Machine-learning estimates, not calculations

According to surrogate DFT-HSE06, a Cu–S defect pair (Cuᵢ–S_O) in cubic indium sesquioxide has a binding energy (isolated defects minus complex) for (S_O-Cuᵢ)[6+] from S_O[4+] + Cuᵢ[2+] of -2.22 eV.
According to ML-estimated DFT-HSE06, a Ni–vacancy defect pair (Niᵢ–V_Ga) in GaAs (gallium(III) arsenide) (remark: shallow levels aren't counted) has a (2−/−) level relative to the valence band maximum of 0.9 eV.
According to ML-DFT-HSE06, a Te–C defect pair (Te_S–C_S) in molybdenite (molybdenum(IV) sulfide) [P6₃/mmc] has a binding energy (isolated defects minus complex) for (C_S-Te_S)[0] from C_S[0] + Te_S[0] of 0.37 eV.
At the surrogate DFT-HSE06 level, a H–Sc defect pair (Hᵢ–Sc_Mg) in MgO (magnesia) (remark: shallow levels aren't counted) shows a (0/2+) level relative to the valence band maximum of 4.06 eV.
According to ML-predicted DFT-HSE06, a Ni–W defect pair (Niᵢ–W_Ga) in GaN (gallium(III) nitride) has a binding energy (isolated defects minus complex) for (W_Ga-Niᵢ)[2+] from W_Ga[2+] + Niᵢ[0] of 0.33 eV.
At the ML-estimated DFT-HSE06 level, a Ni–Ni defect pair (Niᵢ–Niᵢ) in ZnO (zinc(II) oxide) shows a binding energy (isolated defects minus complex) for p-type limit, E_F = E_v of -1.94 eV.
At the surrogate DFT-HSE06 level, a W–Fe defect pair (W_B–Fe_B) in c-boron nitride shows a binding energy (isolated defects minus complex) for (Fe_B-W_B)[0] from Fe_B[−] + W_B[+] of 1.77 eV.
According to surrogate DFT-HSE06, C on O's site next to interstitial F in β-Ga2O3 [C2/m] has a binding energy (isolated defects minus complex) for (C_O-Fᵢ)[−] from C_O[0] + Fᵢ[−] of 0.61 eV.
At the surrogate DFT-r2SCAN level, He migration by the interstitial mechanism in Au [Fm-3m] (fcc) shows a migration barrier of 0.16 eV.
At the ML-DFT-r2SCAN level, vanadium migration by the interstitial mechanism in Y2O3 [Ia-3] (bixbyite, charge 0) shows a migration barrier of 1.72 eV.
At the ML-estimated DFT-HSE06 level, Mg on C's site next to Se on C's site in C [Fd-3m] shows a binding energy (isolated defects minus complex) for neutral pair from neutral constituents of 6.79 eV.
At the surrogate DFT-HSE06 level, a C–W defect pair (Cᵢ–W_In) in CuAu-type In₀.₅Ga₀.₅As (chemically ordered alloy) (remark: shallow levels aren't counted) shows a (+/2+) level relative to the valence band maximum of 0.08 eV.